Learned estimates of DFT results for materials that may not exist (not first-principles results).

When Ba2SrSi3F18 (space group I-42m) is calculated with ML-DFT (r2SCAN), the electron effective mass is 0.6 electron masses.
We ran ML-DFT (r2SCAN) on Sr10Mg3Zn2As10O40 (space group P-1) and found that its electron effective mass is 0.5 electron masses.
We ran ML-DFT (r2SCAN) on FrSF₅ (space group P2₁/m, No. 11) and found that its electron effective mass is 3 electron masses.
When C₁₆H₁₄N₄O₆ (space group P2₁/c, No. 14) is calculated with ML-r²SCAN+rVV10, the electron effective mass is 6 electron masses.